Estimates for ideal, clean interfaces

With estimated r²SCAN+rVV10, we obtain for the Ag(111)–polar orthorhombic hafnia-type ZrO2(110) interface (remark: this method failed a lab check: a work of adhesion's change between two substrates) an interfacial work of separation of 0.92 J m-2.
With estimated r²SCAN+rVV10, we obtain for Pm-3m Pd3Sn(111) on Pnma SrCO3(001) (remark: this method failed a lab check: work of separation) an interfacial work of separation of 0.49 J m-2.
Calculations on Fm-3m AgCl(100) on R3m KBrO3(11-20) with estimated r²SCAN+rVV10 yield an interfacial work of separation of 0.44 J m-2.
Calculations on hexagonal Ru(10-11) on top of cubic ZnFe2O4(100) with estimated r²SCAN+rVV10 (remark: this method failed a lab check: work of separation) yield an interfacial work of separation of 2.23 J m-2.
With estimated r²SCAN+rVV10, we obtain for cubic CsF(100) on top of hexagonal InN(11-20) an interfacial work of separation of 0.85 J m-2.
Calculations on cubic CoSi2(111) on top of triclinic Bi4O7(010) with estimated r²SCAN+rVV10 (remark: this method failed a lab check: work of separation) yield an interfacial work of separation of 1.86 J m-2.
With estimated r²SCAN+rVV10, we obtain for cubic YPt3(100) on top of cubic BaSnO3(100) (remark: this method failed a lab check: work of separation) an interfacial work of separation of 3.24 J m-2.
Calculations on the Al3Sc(111)–LiGaO2(010) interface with estimated r²SCAN+rVV10 (remark: this method failed a lab check: a work of adhesion's change between two substrates) yield an interfacial work of separation of 1.78 J m-2.
With estimated r²SCAN+rVV10, we obtain for P6/mmm TaB2(10-11) on R-3m CdCN2(01-12) (remark: this method failed a lab check: work of separation) an interfacial work of separation of 1.08 J m-2.
Calculations on Im-3m Fe(111) on P63/mmc Ti2AlN(0001) with estimated r²SCAN+rVV10 yield an interfacial work of separation of 4.56 J m-2.
Calculations on Pm-3n Nb3Au(110) on P42/nmc HfO2(100) with estimated r²SCAN+rVV10 (remark: this method failed a lab check: work of separation) yield an interfacial work of separation of 2.73 J m-2.
With estimated r²SCAN+rVV10, we obtain for the Sb(0001)–Bi2O3(010) interface (remark: this method failed a lab check: a work of adhesion's change between two substrates) an interfacial work of separation of 0.27 J m-2.
Calculations on hexagonal Ti2InN(0001) on top of cubic HfB12(111) with estimated r²SCAN+rVV10 yield an interfacial work of separation of 8.59 J m-2.
With estimated r²SCAN+rVV10, we obtain for tetragonal Zr2Si(211) on top of hexagonal BaNiO3(11-20) (remark: this method failed a lab check: work of separation) an interfacial work of separation of 4.37 J m-2.
Calculations on CsCl-type ThTe(110) on top of cubic SrS(100) with estimated r²SCAN+rVV10 (remark: this method failed a lab check: work of separation) yield an interfacial work of separation of 0.67 J m-2.
Calculations on Co(0001) on K-ended KMgF3(001) (cubic perovskite structure) with estimated r²SCAN+rVV10 (remark: this method failed a lab check: a work of adhesion's change between two substrates) yield an interfacial work of separation of 0.34 J m-2.